{"compound": "MnVGa4Co9", "space_group": "Cc", "method": "ML-DFT (r2SCAN)", "remark": "without LO-TO splitting", "highest-frequency Γ mode without LO–TO splitting [cm-1]": 305}
{"compound": "Cs2NbI4F2", "space_group": "I4/mmm", "method": "ML-hybrid DFT (HSE06)", "predicted VBM–CBM gap [eV]": 2.23}
{"compound": "a-B0.843N0.157:H (17 at.% H, ρ = 2.211 g/cm³)", "method": "ML-r2SCAN+rVV10", "remark": "a learned potential made the glass", "modulus of elasticity [GPa]": 272}
{"compound": "LaMgZnAsN", "space_group": "R-3m", "method": "ML-DFT (r2SCAN)", "predicted VBM–CBM gap [eV]": 0.00}